Machine-learning estimates, not calculations

TiAl3(001) covered by Ag(110) by ML-estimated r²SCAN+rVV10 -> interfacial work of separation 2.3 J/m^2
SrS2(112) covered by YPd3(100) by ML-estimated r²SCAN+rVV10 (remark: this method failed a lab check: work of separation) -> interfacial work of separation 2 J/m^2
P4/mbm Mo3B2(110) on Im-3m Ra(110) by ML-estimated r²SCAN+rVV10 -> interfacial work of separation 2.1 J/m^2
Fm-3m Th(100) on Pnma CaMnO3(010) by ML-estimated r²SCAN+rVV10 (remark: this method failed a lab check: work of separation) -> interfacial work of separation 4.3 J/m^2
In4Se3(010) covered by TiN(100) by ML-estimated r²SCAN+rVV10 (remark: this method failed a lab check: work of separation) -> interfacial work of separation 0.5 J/m^2
Al(001) on a Sc2Si2O7(110) substrate by ML-estimated r²SCAN+rVV10 (remark: this method failed a lab check: a work of adhesion's change between two substrates) -> interfacial work of separation 0.7 J/m^2
Nb(110) on a BaO-terminated BaZrO3(001) substrate by ML-estimated r²SCAN+rVV10 (remark: this method failed a lab check: a work of adhesion's change between two substrates) -> interfacial work of separation 1 J/m^2
Y4C5(110) covered by WSi2(001) by ML-estimated r²SCAN+rVV10 -> interfacial work of separation 2.6 J/m^2
ZrSe3(001) covered by PtIn2(111) by ML-estimated r²SCAN+rVV10 (remark: this method failed a lab check: work of separation) -> interfacial work of separation 0.7 J/m^2
Cu3Al(001) covered by NdS(100) by ML-estimated r²SCAN+rVV10 -> interfacial work of separation 1.7 J/m^2
Cmcm HfGe2(001) on R-3m LiPb(10-11) by ML-estimated r²SCAN+rVV10 -> interfacial work of separation 1.3 J/m^2
P-3m1 TiTe2(0001) on Fm-3m PbSe(111) by ML-estimated r²SCAN+rVV10 (remark: this method failed a lab check: work of separation) -> interfacial work of separation 0.3 J/m^2